Predictions of a model fitted to DFT for possibly hypothetical materials (not first-principles results)

formula, symmetry, system, method, remark, result
tetragonal FeCoLi4S4, I-4, -, ML-r2SCAN, -, high-frequency dielectric constant 5.58
CuPN2(110) covered by Pt(100), -, -, ML-r2SCAN+rVV10 with HSE06 band edges, this method failed a lab check, φBn 2.09 eV
cubic FeZnInTi, F-43m, -, ML-r2SCAN, -, B0 107 GPa
monoclinic Sn3VBa, Cc, -, ML-r2SCAN, -, B0 44.9 GPa
monoclinic Al7GaN8, Cm, substitutional C impurity at the N site, ML-r2SCAN with HSE06 band edges, further charges may be stable, acceptor level (0/−) above Ev 1.81 eV
K2TlScBr6, R3, -, ML-HSE06, -, estimated Eg 4.03 eV
amorphous Ga0.39Sn0.23Si0.22Zn0.16O1.645, -, -, ML-r2SCAN+rVV10, a learned potential made the glass, material density 4.92 g/cm^3
rhombohedral Ga3AsO6, R3m, -, ML-HSE06, -, static dielectric constant 10.6
amorphous Hf0.62Sn0.24Al0.14O1.93, -, -, ML-r2SCAN+rVV10, a learned potential made the glass, material density 8.08 g/cm^3
Cu, -, dilute solid solution of yttrium, ML-r2SCAN, -, solution enthalpy referenced to the pure solute element 1.07 eV
rhombohedral MgSe, R3m, -, ML-GW (G0W0@r2SCAN), -, estimated Eg 4.61 eV
tetragonal Ag2NiTa16Ge3, I-42m, (110) face, ML-r2SCAN, -, E_vac − EF 4.03 eV
rhombohedral PdCu2Cl6, R-3, -, ML-r2SCAN+U+rVV10, -, estimated Eg 0.56 eV
orthorhombic MnK2SiO4, Pmn2_1, "(120) face, from the bulk band edges", ML-HSE06, -, ionization potential 3.75 eV
tetragonal RhCaSi3, I4mm, "neutral Rh vacancy, Rh-rich chemical potentials", ML-r2SCAN, -, defect formation enthalpy ΔHf 3.37 eV
body-centered tetragonal In, -, dilute solid solution of copper, ML-r2SCAN, -, solution enthalpy referenced to the pure solute element 0.77 eV
"InGaP2(001) [zincblende (100)] covered by BiOCl(001), lattice match 4", -, -, ML-r2SCAN+rVV10 with HSE06 band edges, -, VBO (BiOCl − InGaP2) -3.33 eV
LaP3O9, C2221, (010) surface, ML-r2SCAN+rVV10, -, surface energy 0.77 J m⁻²
tetragonal Th3BaGeS3, P4/mmm, (001) face, ML-r2SCAN+rVV10, -, surface energy 0.65 J m⁻²
W, -, dilute solid solution of silver, ML-r2SCAN, -, solution enthalpy referenced to the pure solute element 2.68 eV
amorphous Al86B14 oxide, -, -, ML-r2SCAN with HSE06's shift, a learned potential made the glass; this method failed a lab check, estimated Tauc gap energy ET 5.81 eV
trigonal Mo2Ti, P-3m1, (02-21) face, ML-r2SCAN+rVV10, -, E_vac − EF 3.91 eV
amorphous Ga11Ge10Se39Te40, -, -, ML-r2SCAN+D3, a learned potential made the glass, ΔE_form -0.13 eV atom⁻¹
monoclinic TaGa2O5, P2_1/c, -, ML-GW (G0W0@r2SCAN), -, estimated Eg 4.52 eV
AgCuBeGeTe4, I-4, temperature: 300, ML-r2SCAN, -, r2SCAN-BTE orientationally averaged lattice thermal conductivity at 300 K in the isotopically pure limit 4.5 W/m·K
Ba(110) on a Ga2O3(010) (β-gallia structure) substrate, -, -, ML-r2SCAN+rVV10 with HSE06 band edges, -, φBn 0.36 eV
LiSc2Al7C7, P-3m1, -, ML-r2SCAN, -, modulus of rigidity 120 GPa
Be2Sn2AsP3, C2, -, ML-r2SCAN, -, r2SCAN-BTE orientationally averaged lattice thermal conductivity at 300 K in the isotopically pure limit 31.0 W/m·K
triclinic HfZrO4(101) [baddeleyite (-101)]/Zn2SnO4(100) [spinel (110)] interface, -, -, ML-r2SCAN+rVV10, this method failed a lab check, W_sep 2.10 J m⁻²
interface between HfGe and O-terminated diamond(100), -, -, ML-r2SCAN, -, interface energy -4.63 J m⁻²
orthorhombic Ni2OsMo, Cmcm, (010) face, an ML model of the study of adsorption in HSE06+D4 (starting from r2SCAN's structures), -, HSE06-D4 adsorption energy of CO -2.12 eV
triclinic Cd3Li2Sb2Te3S7, P-1, -, ML-r2SCAN, -, ε∞ (r2SCAN) 7.60